ML estimates for known or invented materials

## BaWO4 (I41/a), O-site N
ML-r2SCAN with HSE06 band edges results
remark: further charges may be stable
(0/-1) charge transition level above the VBM: 2.7 eV